Learned estimates of DFT results for real and hypothetical materials

When CuAlS₂(110) with a PrN(100) overlayer, fit 2 is calculated with ML-r2SCAN+rVV10 (remark: this method failed a lab check), the ideal work of separation (W_sep) is 1.07 J m⁻².
We ran ML-r²SCAN on the (21-1) surface of VZr4O (space group C2/c) and found that its workfunction is 3.36 eV.
When Al₂₈.₈Y₁₁.₂O₆₀ glass is calculated with ML-r2SCAN+rVV10 (remark: a learned potential made the glass), the ρ is 3.79 g/cm³.
We ran ML-r2SCAN+rVV10 on the (001) surface of Ca3HgMo4O16 (space group P-4) and found that its E_surf is 0.66 J m⁻².